Machine-learning estimates, not calculations

| Compound | Method | Remark | Ideal work of separation [J m⁻²] |
|---|---|---|---|
| tetragonal TiAlN2(001) [rock salt (100)] on orthorhombic LaRh(111) | ML-predicted r2SCAN+rVV10 | - | 2.1 |
| tetragonal strontium peroxide (001) on silica(001) (P41212) | ML-predicted r2SCAN+rVV10 | - | 1.6 |
| fcc platinum(111) on tetragonal ditantalum boride (101) | ML-predicted r2SCAN+rVV10 | - | 5.7 |
| C2/c Ta6S(001) on P42/mnm IrO2(100) | ML-predicted r2SCAN+rVV10 | - | 6 |
| hexagonal palladium monotelluride (10-10) on cubic strontium titanate (100) | ML-predicted r2SCAN+rVV10 | this method failed a lab check: work of separation | 0.5 |
| Ir(001) on Pd2Si(11−21) (Fe2P structure) | ML-predicted r2SCAN+rVV10 | this method has passed no lab check, and failed one on pairs that react | 4.3 |
| C49 zirconium disilicide (010) on α-B6O(10-11) | ML-predicted r2SCAN+rVV10 | this method failed a lab check: work of separation | 3.5 |
| Co(0001) on Pb-ended PbTiO3(100) (tetragonal perovskite structure) | ML-predicted r2SCAN+rVV10 | this method failed a lab check: a work of adhesion's change between two substrates | 1 |
| tetragonal NbPd3(001) on trigonal Co2AlSi2(0001) | ML-predicted r2SCAN+rVV10 | - | 4 |
| η′-Cu6Sn5(110) on cubic lithium iodide (100) | ML-predicted r2SCAN+rVV10 | this method failed a lab check: work of separation | 0.4 |
| kagome CoSn(10-10) on fcc copper(100) | ML-predicted r2SCAN+rVV10 | - | 3 |
| β-Ta2N(11-2-1) on delafossite PtCoO2(0001) | ML-predicted r2SCAN+rVV10 | - | 6.7 |